Estimates, from a fitted model

# ML-estimated band gap [eV]; ML-estimated Debye temperature [kelvin]; ML-estimated bulk modulus [GPa]; ML-estimated linear thermal expansion coefficient [10⁻⁶/K]
RuSiS | 1.21, 550, 164, 7.6
TePbBr4 | 2.15, 120, 16.5, 28.4
NaH3S2O6 | 6.66, 340, 22.3, 30.7
Bi2S0.9Te2.1 | 0.26, 170, 38.2, 15.2
CaEu9In6Ni2P14 | 0.72, 250, 57, 12.6
BaAsS3 | 2.76, 220, 26.9, 16.8
CaSi3Br2O12 | 5.04, 380, 39.1, 21.4
AgMg2In0.8Al0.2Te4 [I-42m, #121] | 1.74, 180, 38.1, 5.7